{"compound": "film of strontium hydride bromide (001) on rhombohedral lanthanum aluminate (0001)", "method": "ML-r2SCAN+rVV10 with HSE06 band edges", "valence offset (film less substrate) [eV]": 0.64}
{"compound": "Ba5Cl9F6", "space_group": "P1", "method": "ML-DFT (r2SCAN)", "bulk modulus [GPa]": 29.8}
{"compound": "R-3m PtTe(0001) on P21/c LaTaO4(001)", "method": "ML-r2SCAN+rVV10 with HSE06 band edges", "remark": "this method failed a lab check", "electron barrier [eV]": 2.81}
{"compound": "(101) NdCoSi3 surface", "space_group": "I4mm", "method": "ML-DFT (r2SCAN)", "work function [eV]": 3.11}